Approximate values from a learned model for materials that may not exist:

When InCu₂Pb₃Cl₃F₆ in C2 is calculated with ML-r2SCAN+rVV10, the conduction-band effective mass is 0.8 m₀.
When Al2Te2Se in C2221 is calculated with ML-r2SCAN+rVV10, the conduction-band effective mass is 0.4 m₀.
We ran ML-r2SCAN+rVV10 on C₁₀H₈N₂OW₂ in P-1 and found that its conduction-band effective mass is 5 m₀.
We ran ML-r2SCAN on CsNbO(P₂O₇) in P2₁/c and found that its conduction-band effective mass is 6 m₀.
We ran ML-r2SCAN on CsY(TeO₃)₂ in C2/c and found that its conduction-band effective mass is 1.9 m₀.
We ran ML-r2SCAN on ScGa₂SnPb₂F₁₅ in P1 and found that its conduction-band effective mass is 1.6 m₀.
We ran ML-r2SCAN on Ta₂Nb₂V₂BrClO₁₄ in P-1 and found that its conduction-band effective mass is 1.5 m₀.
We ran ML-r2SCAN on Cd3Cu2O4Cl2 in I4/mmm and found that its conduction-band effective mass is 1.0 m₀.
We ran ML-r2SCAN on K₃CuH₄ in Pmmn and found that its conduction-band effective mass is 0.7 m₀.
When RbWF₆ in P-1 is calculated with ML-r2SCAN+U, the conduction-band effective mass is 22 m₀.
We ran ML-r2SCAN+U+rVV10 on Rb2VBr2Cl4 in I4/mmm and found that its conduction-band effective mass is 3 m₀.
We ran ML-r2SCAN on BaSrGa₂Se₅ in R3 and found that its conduction-band effective mass is 0.3 m₀.
When K₄SrBr₆ in Cmcm is calculated with ML-r2SCAN, the conduction-band effective mass is 0.4 m₀.
We ran ML-r2SCAN+U on Sr₇PbCu₈O₁₆ in I4/mmm and found that its conduction-band effective mass is 1.0 m₀.
We ran ML-r2SCAN+rVV10 on TiV₂MoO₁₀ in P4 and found that its conduction-band effective mass is 1.3 m₀.
When Ba₃ScU₄AlO₂₀ in P4₂nm is calculated with ML-r2SCAN, the conduction-band effective mass is 41 m₀.
When Ba2CaAs2 in Ibam is calculated with ML-HSE06 with spin-orbit coupling where it matters, over all directions, the conduction-band effective mass is 0.4 m₀.
When Mg₂AsP in P-1 is calculated with ML-r2SCAN+rVV10, the conduction-band effective mass is 0.27 m₀.
We ran ML-r2SCAN+U on Li14Y2Mg7NiO40 in P21 and found that its conduction-band effective mass is 11 m₀.
When K₃NdSiSnO₇ in P2₁/c is calculated with ML-r2SCAN, the conduction-band effective mass is 0.5 m₀.
When RuAsO₄ in P2₁ is calculated with ML-r2SCAN, the conduction-band effective mass is 3 m₀.
When BiSb3Se6 in R-3m is calculated with ML-r2SCAN+rVV10, the conduction-band effective mass is 0.17 m₀.
We ran ML-r2SCAN on Cd₄HgS₅ in R3m and found that its conduction-band effective mass is 0.13 m₀.
We ran ML-r2SCAN on CoGeOSe in P42/m and found that its conduction-band effective mass is 2.4 m₀.
When Cs₃Cr₂I₉ in P6₃/mmc is calculated with ML-r2SCAN+U+rVV10, the conduction-band effective mass is 2.6 m₀.
When Ac₄Co₃RuO₁₂ in P-1 is calculated with ML-r2SCAN+U, the conduction-band effective mass is 2.5 m₀.
We ran ML-r2SCAN+U on Be₃Zn₃Ni₂O₈ in Cm and found that its conduction-band effective mass is 0.5 m₀.
We ran ML-r2SCAN+rVV10 on C₃H₇NO₅ in P2₁/c and found that its conduction-band effective mass is 5 m₀.
We ran ML-r2SCAN on CdBeO₂ in Pna2₁ and found that its conduction-band effective mass is 0.3 m₀.
We ran ML-r2SCAN on SrPdMoO₆ in P312 and found that its conduction-band effective mass is 3 m₀.
We ran ML-r2SCAN+rVV10 on Rb₄AsCl₃ in P2₁ and found that its conduction-band effective mass is 0.9 m₀.
When CH₆N₂ in P2₁/c is calculated with ML-r2SCAN+rVV10, the conduction-band effective mass is 1.0 m₀.